formula & theory & remark & ΦBp [eV] \\
\hline
Cr on β-Ga2O3(010) & ML-r2SCAN with HSE06 band edges & this method failed a lab check & 3.74 \\